formula & symmetry & theory & remark & highest Γ-point phonon frequency [cm^-1] \\
\hline
Sb$_3$Te$_5$ & #12 & ML-r²SCAN+rVV10 & without LO-TO splitting & 173 \\
VMo31O48 & R3 & ML-r²SCAN+U & without LO-TO splitting & 670 \\